Learned estimates of DFT results for materials that may not exist (not first-principles results):

With ML-DFT (r2SCAN), we obtain for the Zn_Rh–Rh_Zn double antisite in B2 ZnRh (charge: 0) a defect formation energy E_form of a closely spaced antisite pair of 1.42 eV.
With ML-r2SCAN+rVV10, we obtain for Ag (001) in contact with Al-ended γ-LiAlO2-type LiAlO2 (101) (remark: this method failed a lab check) an ideal work of separation (W_sep) of 0.97 J/m2.